Estimates, from a fitted model

Columns: ML-estimated modulus of elasticity [GPa]; ML-estimated bulk modulus [GPa]; ML-estimated room-temperature thermal conductivity [W/(m K)]; ML-estimated enthalpy of formation from the elements [eV/atom]; ML-estimated linear thermal expansion coefficient [ppm/°C]
Zr₀.₈₅Y₀.₁₅O₁.₉₂₆: 220 177 2.1 -3.78 8.8
NbBaP: 90 62 3.4 -0.90 11.5
V4Cu9: 160 145 24 0.06 12.7
GaNaSr₂Si₂: 64 40.8 1.5 -0.42 17.5
Pr3In2Al3O12: 200 162 3.7 -3.20 7.8
Nb₆.₁₇Co₆.₈₃: 250 225 11 -0.19 9.1
Ta₀.₅₇Fe₀.₄₃ [R3̄m]: 260 237 7.5 -0.14 8.2
scandium pyrogermanate: 190 159 7.2 -2.87 3.9
Ba0.92Ni4Sb2Sn10: 100 82 18 -0.32 14.7
RhSi₂: 130 183 42 -0.50 8.7
Ga₂SrSm₂O₇: 210 159 2.8 -3.11 10.0
Hf₂Ti₃O₃N₂: 300 225 7.6 -2.52 8.5
Gd₀.₄Tm₀.₆C: 160 107 11 -0.53 8.6
Hf0.21Nb0.79B2: 541 280 75 -0.79 6.9
RbGdH2S3O12: 45 35.7 1.7 -1.96 18.8
CeGe₀.₀₄Sn₂.₉₆: 71 58 21 -0.60 16.3
Zr₀.₉₄Nb₀.₀₆: 80 92 13 -0.05 7.5
SnZr₂Si: 170 121 23 -0.85 9.5
RhTa5: 210 219 25 -0.22 7.0
MoTiNbHfVC₅: 460 267 15 -0.68 7.3
CrNa₃O₄: 56 45.5 2.7 -2.01 21.7
RhTi₆Sb₂: 170 126 11 -0.60 10.9
Fe₆Nb₇: 230 211 8 -0.09 9.3
NdGa₀.₂₅P₀.₇₅: 120 80 11 -1.46 10.8
Ta0.6Cl0.4: 90 66 4.0 -0.78 12.3
P₂Zr₃: 190 142 8 -1.38 9.4
CuYbSb: 90 65 2.6 -0.71 15.3
Hf₀.₉₅Nb₀.₀₅ZrWC₃: 450 275 15 -0.76 6.7
Nb₀.₇₃Co₂.₂₇ [P6₃/mmc]: 280 227 31 -0.17 9.8
La₃PO₇: 130 116 2.2 -3.60 9.3
Ce2AlTe9: 46 34.7 3.8 -0.92 16.2
SrP₃: 67 47.8 2.3 -0.73 11.4